# Surrogate-model predictions

ML-r2SCAN run on CuMo on amorphous Al2O3 (remark: a learned potential made the glass; this method failed a lab check) finished: effective work function = 3.97 eV
ML-r2SCAN run on Os3Ta gate on HfSiO4, with 7 O/nm² at the interface (remark: a learned potential made the glass; this method failed a lab check) finished: effective work function = 5.29 eV
ML-r2SCAN run on Ba3Ti on amorphous SiO2 (remark: a learned potential made the glass; this method failed a lab check) finished: effective work function = 2.82 eV
ML-r2SCAN run on crystalline NbMo gate on HfO2 (remark: a learned potential made the glass; this method failed a lab check) finished: effective work function = 3.89 eV
ML-r2SCAN run on Cu3Ru gate on HfSiO4 (remark: a learned potential made the glass; this method failed a lab check) finished: effective work function = 4.28 eV
ML-r2SCAN run on Sr3Nb gate on Al2O3 (remark: a learned potential made the glass; this method failed a lab check) finished: effective work function = 3.28 eV
ML-r2SCAN run on largely disordered SrGa on amorphous ZrO2 with 7 O/nm² between them (remark: a learned potential made the glass; this method failed a lab check) finished: effective work function = 3.58 eV
ML-r2SCAN run on crystalline Al3V gate on HfO2 (remark: a learned potential made the glass; this method failed a lab check) finished: effective work function = 3.58 eV
ML-r2SCAN run on Mg3Re on amorphous Al2O3 (remark: a learned potential made the glass; this method failed a lab check) finished: effective work function = 3.35 eV
ML-r2SCAN run on Ta3Ti gate on ZrO2 (remark: a learned potential made the glass; this method failed a lab check) finished: effective work function = 3.87 eV
ML-r2SCAN run on Tl3Nb gate on HfSiO4 (remark: a learned potential made the glass; this method failed a lab check) finished: effective work function = 4.06 eV
ML-r2SCAN run on Ge gate on HfO2 (remark: a learned potential made the glass; this method failed a lab check) finished: effective work function = 4.07 eV
ML-r2SCAN run on crystalline AuWN2 gate on HfO2 (remark: a learned potential made the glass; this method failed a lab check) finished: effective work function = 4.62 eV
ML-r2SCAN run on crystalline NbZrN2 on amorphous ZrO2 (remark: a learned potential made the glass; this method failed a lab check) finished: effective work function = 3.52 eV
ML-r2SCAN run on largely disordered LaSr on amorphous HfSiO4 with 7 O/nm² between them (remark: a learned potential made the glass; this method failed a lab check) finished: effective work function = 3.57 eV
ML-r2SCAN run on crystalline MoTa gate on HfO2, with 7 O/nm² at the interface (remark: a learned potential made the glass; this method failed a lab check) finished: effective work function = 4.21 eV